amorphous Co61Hf39 oxynitride with 30% N by ML-r2SCAN+rVV10 (remark: a learned potential made the glass) -> elastic modulus (E) 129 GPa
In0.3125Al0.6875Sb/In0.1875Al0.8125Sb on AlSb(110) by ML-HSE06+SOC (remark: this method failed a lab check) -> E<sub>c</sub>(second layer) - E<sub>c</sub>(first layer) 0.04 eV
Y<sub>3</sub>Al<sub>3</sub>Si<sub>2</sub> (No. 63) by ML-r²SCAN -> predicted E<sub>g</sub> 0.00 eV
Ca<sub>3</sub>SnSe<sub>4</sub> (No. 13), neutral Se-site vacancy, Se-rich chemical potentials by ML-r²SCAN -> energy of formation 4.06 eV